Estimates, from a fitted model

For each compound: ML-estimated characteristic Debye temperature [K]; ML-estimated formation enthalpy per atom [eV/atom]
Ba0.6375Sr0.2125Ir4P12: 393 -0.73
Ta7Si2: 292 -0.35
MgRh3C: 342 -0.26
Cr0.4Ru0.6: 428 0.04
Na3Sn2Ag: 209 -0.24
SiTaTiV: 424 -0.54
WP0.8B0.2: 437 -0.36
La3ErSb5: 225 -1.19
Sr2P3: 318 -1.04
YS0.94O0.06: 324 -2.33
Nb3.76Ge0.24: 285 -0.09
GeO3: 364 -1.12
Ba2CeCu4O8: 339 -1.97
Ca2In4Te3 (space group Pnma, no. 62): 183 -0.85
GaHo2: 233 -0.56
TlPdSe (space group P213, no. 198): 168 -0.34
LaCd4P12: 310 -0.34
AgGe4Sc4Y: 370 -0.89
K1.85Rb0.15S: 237 -1.33
K2Ti2Sb2O: 194 -1.23
NdBiSeSO: 217 -1.80
BaCa2S3: 338 -2.44
Lu2Os2O7: 391 -2.38
PtPdSe5: 224 -0.30